| Compound | Space group | Case | Method | Remark | Result |
|---|---|---|---|---|---|
| Au4ZnAl2 | Pbam | neutral Al vacancy, Al-rich | ML-r²SCAN | - | formation energy 0.99 eV |
| melt-quenched amorphous Si0.88Ca0.12O1.536N0.229 | - | - | ML-r2SCAN+rVV10 | a learned potential made the glass | energy of formation ΔE_f -2.72 eV atom⁻¹ |
| NaLi2Sn6Pt6Rh12 | P-43m | - | ML-r²SCAN | - | bulk modulus K 193 GPa |
| InGaAs2 (001) with a Hf5Ge3 overlayer | - | - | ML-r2SCAN with HSE06 band edges | this method failed a lab check | Φ_Bn -0.05 eV |
| HfTa2La3 | Amm2 | - | ML-r²SCAN | - | predicted band gap 0.00 eV |
| Mo(PO4)N | P4/n | (001) surface | ML-r2SCAN+rVV10 | - | γ_surf 0.37 J/m² |
| (110)-oriented cubic SiGeCN4 surface | F-43m, No. 216 | from the bulk band edges | ML-HSE06 | - | ionisation energy 8.09 eV |
| cubic strontium tantalum oxide (SrTaO3) | Pm-3m, No. 221 | - | ML-PBEsol | - | modulus of rigidity 88 GPa |
| tetragonal calcium aluminum gallium oxide (Ca12Al7Ga7O33) | I-4, No. 82 | - | ML-r2SCAN+rVV10 | without LO-TO splitting | ω_max(Γ) 879 cm-1 |
| NiSi2 (110)/ML SnS contact | - | - | ML-r2SCAN+rVV10 with HSE06 band edges | this method failed a lab check | Φ_Bn 1.14 eV |
| Nb6RhSn | Pm-3 | (201) surface | ML-r²SCAN | - | E_vac − E_F 4.10 eV |
| In0.8125Ga0.1875As/In0.5Ga0.5As0.5P0.5 on InP(001) | - | - | ML-HSE06+SOC | this method failed a lab check | conduction band step from In0.8125Ga0.1875As to In0.5Ga0.5As0.5P0.5 0.39 eV |
| AgNbO3/CaZrO3 heterostructure, coherently strained to (001)-oriented Ba0.5Sr0.5TiO3 | - | - | an ML model of a dielectric-dependent hybrid+SOC | this method failed a lab check | conduction band step from AgNbO3 to CaZrO3 2.74 eV |
| trigonal strontium tantalum oxide (Sr4Ta2O9) | P-3c1, No. 165 | - | ML-r²SCAN | - | r2SCAN electronic dielectric constant 3.53 |
| Sn8Tc | P312 | (11-20) surface | ML-r²SCAN | - | E_vac − E_F 4.23 eV |
| cubic aluminum gallium telluride (Al4GaTe3) | Pm-3m, No. 221 | (111) surface | ML-RPBE | - | RPBE ΔE_ads(*N) -0.53 eV |